ML estimates:

When a germanium interstitial in CdMg₂SeS₂ (Cmc2₁) is calculated with an ML model of the study of a defect (r²SCAN+rVV10, against HSE06's band edges) (remark: further charges may be stable), the defect formation energy E_f (EF at midgap, most favorable chemical potentials) is 2.60 eV.

We ran an ML model of the study of a defect (r²SCAN, against HSE06's band edges, with one trapped carrier's self-interaction removed) on a gold interstitial in In₃Ti₃Si₉PO₂₈ (Immm) (remark: further charges may be stable) and found that its defect formation energy E_f (EF at midgap, most favorable chemical potentials) is 2.62 eV.

When barium incorporated on the potassium sublattice in PuK₂Cs₃F₉ (P3̄m1) (at the chemical potential limit most favorable to the defect) is calculated with ML-r²SCAN with HSE06 band edges (remark: further charges may be stable), the defect formation energy at mid-gap is -0.78 eV.

When iron incorporated on the tin sublattice in Sn₂RuNiNb₂ (I4̄2d) (at the chemical potential limit most favorable to the defect) is calculated with ML-r²SCAN with HSE06 band edges (remark: further charges may be stable), the defect formation energy at mid-gap is 2.77 eV.

When La vacancy in SrLa2HfO6 (R3) (in the growth that favours it most) is calculated with ML-r²SCAN with HSE06 band edges (remark: further charges may be stable), the defect formation energy at mid-gap is 0.30 eV.

When an iron interstitial in rankinite (Ca₃Si₂O₇) is calculated with an ML model of the study of a defect (r²SCAN, against HSE06's band edges) (remark: further charges may be stable), the defect formation energy E_f (EF at midgap, most favorable chemical potentials) is 2.48 eV.

When a tellurium interstitial in ZrAg₂Te₃ (C2/m) (at the chemical potential limit most favorable to the defect) is calculated with ML-r²SCAN+rVV10 with HSE06 band edges (remark: further charges may be stable), the defect formation energy at mid-gap is 1.67 eV.

When lead incorporated on the bismuth sublattice in BiSb₃Te₆ (R3̄m) (at the chemical potential limit most favorable to the defect) is calculated with ML-r²SCAN+rVV10 with HSE06 band edges (remark: further charges may be stable), the defect formation energy at mid-gap is -0.13 eV.

When nitrogen incorporated on the sulfur sublattice in ordered SiSe₀.₅S₁.₅ (Cm) (at the chemical potential limit most favorable to the defect) is calculated with ML-r²SCAN+rVV10 with HSE06 band edges (remark: further charges may be stable), the defect formation energy at mid-gap is 2.29 eV.

We ran ML-r²SCAN+rVV10 with HSE06 band edges on antisite sulfur on the selenium sublattice in InAgSSe (I2₁2₁2₁) (at the chemical potential limit most favorable to the defect) (remark: further charges may be stable) and found that its defect formation energy at mid-gap is 0.00 eV.

We ran ML-r²SCAN with HSE06 band edges on an oxygen interstitial in Ga₂GeO₄ (Ama2) (at the chemical potential limit most favorable to the defect) (remark: further charges may be stable) and found that its defect formation energy at mid-gap is 2.05 eV.

When manganese incorporated on the indium sublattice in ordered In₀.₅Al₀.₅N (Pna2₁) is calculated with an ML model of the study of a defect (r²SCAN, against HSE06's band edges) (remark: further charges may be stable), the defect formation energy E_f (EF at midgap, most favorable chemical potentials) is 0.81 eV.

When fluorine incorporated on the oxygen sublattice in Ta₂Sn₃O₈ (C2/c) is calculated with an ML model of the study of a defect (r²SCAN+rVV10, against HSE06's band edges, with one trapped carrier's self-interaction removed) (remark: further charges may be stable), the defect formation energy E_f (EF at midgap, most favorable chemical potentials) is 0.21 eV.

We ran an ML model of the study of a defect (r²SCAN, against HSE06's band edges) on a copper interstitial in Ti₃Pr₂O₈Cl₂ (Pbcn) (remark: further charges may be stable) and found that its defect formation energy E_f (EF at midgap, most favorable chemical potentials) is 0.70 eV.

We ran ML-r²SCAN with HSE06 band edges on lanthanum incorporated on the calcium sublattice in Al₂Ca₃Sb₄ (C2/c) (at the chemical potential limit most favorable to the defect) (remark: further charges may be stable) and found that its defect formation energy at mid-gap is 0.63 eV.

When silicon incorporated on the aluminum sublattice in AlLiTe₂ (I4̄2d) (at the chemical potential limit most favorable to the defect) is calculated with ML-r²SCAN+rVV10 with HSE06 band edges (remark: further charges may be stable), the defect formation energy at mid-gap is 0.85 eV.

When thallium incorporated on the phosphorus sublattice in Cs₃PS₄ (Pnma) is calculated with an ML model of the study of a defect (r²SCAN, against HSE06's band edges) (remark: further charges may be stable), the defect formation energy E_f (EF at midgap, most favorable chemical potentials) is 0.95 eV.

When a missing sulfur atom in CuYSrTeS₂ (Cmcm) (at the chemical potential limit most favorable to the defect) is calculated with ML-r²SCAN+rVV10 with HSE06 band edges (remark: further charges may be stable), the defect formation energy at mid-gap is 2.67 eV.

When a fluorine interstitial in PbSnF₆ (R3̄) (at the chemical potential limit most favorable to the defect) is calculated with ML-r²SCAN with HSE06 band edges (remark: further charges may be stable), the defect formation energy at mid-gap is 0.23 eV.

We ran an ML model of the study of a defect (r²SCAN+rVV10, against HSE06's band edges) on Ca on Cd's site in Cd3Te2S (P3m1) (remark: further charges may be stable) and found that its defect formation energy E_f (EF at midgap, most favorable chemical potentials) is 0.69 eV.

When magnesium incorporated on the gallium sublattice in Ga₃ZnON₃ (P1) is calculated with an ML model of the study of a defect (r²SCAN, against HSE06's band edges) (remark: further charges may be stable), the defect formation energy E_f (EF at midgap, most favorable chemical potentials) is 1.51 eV.

We ran ML-r²SCAN with HSE06 band edges on tantalum incorporated on the titanium sublattice in TiSe₂O₆ (P2₁/c) (at the chemical potential limit most favorable to the defect) (remark: further charges may be stable) and found that its defect formation energy at mid-gap is -0.36 eV.

We ran ML-r²SCAN with HSE06 band edges on a missing niobium atom in MgNbSb (F4̄3m) (at the chemical potential limit most favorable to the defect) (remark: further charges may be stable) and found that its defect formation energy at mid-gap is 0.74 eV.

We ran ML-r²SCAN with HSE06 band edges on C on O's site in Dy2O3 (P-3m1) (in the growth that favours it most) (remark: further charges may be stable) and found that its defect formation energy at mid-gap is 2.79 eV.